Learned estimates of DFT results for materials that may not exist (not calculations)

| crystal | functional | remark | predicted Tauc gap [eV] |
|---|---|---|---|
| amorphous Ti41Nb38Bi21 oxide | ML-r2SCAN with HSE06's shift | a learned potential made the glass; this method failed a lab check | 3.87 |
| a-La2O3-ZrO2-Al2O3-Nb2O5 (28.9 mol% La2O3, 15.6 mol% Al2O3 and 3.7 mol% Nb2O5, balance ZrO2) | ML-r2SCAN with HSE06's shift | a learned potential made the glass; this method failed a lab check | 4.98 |
| a-As8Ge40Sb7Te45 | ML-r2SCAN with HSE06's shift | a learned potential made the glass; this method failed a lab check | 0.39 |
| a-Al2O3-B2O3-ZrO2 (33 mol% B2O3 and 11.3 mol% ZrO2, balance Al2O3) | ML-r2SCAN with HSE06's shift | a learned potential made the glass; this method failed a lab check | 5.78 |
| amorphous Na2O/B2O3-doped SiO2 (13.9 mol% Na2O and 7.3 mol% B2O3) | ML-r2SCAN with HSE06's shift | a learned potential made the glass; this method failed a lab check | 6.54 |
| a-Hf0.72Zr0.15Al0.13OxNy (N/(N+O) = 0.1) | ML-r2SCAN with HSE06's shift | a learned potential made the glass; this method failed a lab check | 4.31 |
| a-As8Ge18Se50Te24 | ML-r2SCAN with HSE06's shift | a learned potential made the glass; this method failed a lab check | 1.23 |
| a-Al41Se44Te15 | ML-r2SCAN with HSE06's shift | a learned potential made the glass; this method failed a lab check | 2.09 |
| a-Al2O3-MgO-Na2O (37.4 mol% MgO and 13.8 mol% Na2O, balance Al2O3) | ML-r2SCAN with HSE06's shift | a learned potential made the glass; this method failed a lab check | 4.94 |
| amorphous Zr54Ge29Hf17 oxide | ML-r2SCAN with HSE06's shift | a learned potential made the glass; this method failed a lab check | 5.20 |
| a-Si0.75Zr0.25OxNy (N/(N+O) = 0.38) | ML-r2SCAN with HSE06's shift | a learned potential made the glass; this method failed a lab check | 3.91 |
| a-ZnO-SiO2-WO3 (37 mol% SiO2 and 14 mol% WO3, balance ZnO) | ML-r2SCAN with HSE06's shift | a learned potential made the glass; this method failed a lab check | 4.44 |
| Al18Ti82 amorphous alloy | ML-r2SCAN with HSE06's shift | a learned potential made the glass; this method failed a lab check | 2.84 |
| a-Si0.65Mg0.25B0.1OxNy (N/(N+O) = 0.38) | ML-r2SCAN with HSE06's shift | a learned potential made the glass; this method failed a lab check | 5.31 |
| a-La2O3-Sc2O3-ZrO2 (23.1 mol% Sc2O3 and 14.8 mol% ZrO2, balance La2O3) | ML-r2SCAN with HSE06's shift | a learned potential made the glass; this method failed a lab check | 5.10 |
| a-HfO2-CaO-SiO2 (15 mol% CaO and 15 mol% SiO2, balance HfO2) | ML-r2SCAN with HSE06's shift | a learned potential made the glass; this method failed a lab check | 5.68 |
| amorphous Al2O3/SrO-doped TiO2 (9.9 mol% Al2O3 and 7.7 mol% SrO) | ML-r2SCAN with HSE06's shift | a learned potential made the glass; this method failed a lab check | 4.12 |
| a-La2O3-TiO2-Al2O3 (33.8 mol% La2O3 and 16.5 mol% Al2O3, balance TiO2) | ML-r2SCAN with HSE06's shift | a learned potential made the glass; this method failed a lab check | 4.67 |
| a-As17Sb9Se59Si15 | ML-r2SCAN with HSE06's shift | a learned potential made the glass; this method failed a lab check | 1.80 |
| amorphous Si78Cu22 oxide | ML-r2SCAN with HSE06's shift | a learned potential made the glass; this method failed a lab check | 4.82 |
| amorphous As35Ge7In58 | ML-r2SCAN with HSE06's shift | a learned potential made the glass; this method failed a lab check | 0.50 |
| a-As17Ge29Te46Zn8 | ML-r2SCAN with HSE06's shift | a learned potential made the glass; this method failed a lab check | 0.59 |
| a-Al12Se53Te35 | ML-r2SCAN with HSE06's shift | a learned potential made the glass; this method failed a lab check | 0.84 |
| a-Y2O3-Na2O (46 mol% Na2O, balance Y2O3) | ML-r2SCAN with HSE06's shift | a learned potential made the glass; this method failed a lab check | 4.42 |